Within ML-r2SCAN with HSE06's shift, aluminum calcium silicon oxide glass (Ca/(Al+Ca+Si) = 0.14, Si/(Al+Ca+Si) = 0.14) (remark: a learned potential made the glass; this method failed a lab check) is found to have an estimated E$_g$ (Tauc) of 5.81 eV. amorphous Co71B17W12 was studied in ML-DFT (r2SCAN) (remark: a learned potential made the glass), where its formation energy equals 0.11 eV per atom. silicon zirconium yttrium oxide glass (Si$_{0.77}$Zr$_{0.11}$Y$_{0.12}$O$_{1.94}$) was studied in ML-r2SCAN with HSE06's shift (remark: a learned potential made the glass; this method failed a lab check), where its estimated E$_g$ (Tauc) equals 6.05 eV. the interface of AlAs with In$_{0.375}$Al$_{0.625}$As$_{0.625}$Sb$_{0.375}$ on a (001) GaSb substrate was studied in ML-HSE06 + spin-orbit coupling (remark: this method failed a lab check), where its hole barrier from AlAs into In$_{0.375}$Al$_{0.625}$As$_{0.625}$Sb$_{0.375}$ equals -0.29 eV. The (001) surface of PbZnSbI (space group Pmma) was studied in ML-r2SCAN+rVV10, where its E$_{vac}$ − E$_{VBM}$ equals 4.90 eV. Ag2ZnF8 (space group P21/c) was studied in ML-DFT (r2SCAN), where its low-frequency dielectric constant equals 5.95. YHSe (space group P6$_3$/mmc) was studied in ML-DFT (r2SCAN), where its electron band mass equals 0.40 m0. InF$_3$(01-12) (R-3c) covered by TiSe$_2$(0001) (P-3m1) was studied in ML-r2SCAN+rVV10 with HSE06 band edges (remark: this method failed a lab check), where its electron barrier height equals 1.06 eV.